Predictions of a model fitted to DFT for possibly hypothetical materials (not simulated directly):

YTiGa2B2Ir4 [P4/mmm], (210) surface
functional: ML-r²SCAN+rVV10
work function: 4.29 eV

interface of AlN with In0.3125Al0.625Ga0.0625N, pseudomorphic on GaN(0001)
functional: ML-HSE06 + spin-orbit coupling
remark: this method failed a lab check
hole barrier from the first layer into the second: -0.54 eV

AgLa3SnTe7 [P63]
functional: ML-HSE06
predicted band gap: 1.36 eV

Cs3Ir2Br3Cl6 [P1]
functional: ML-r²SCAN+rVV10
mean electron mass: 1.75 m_e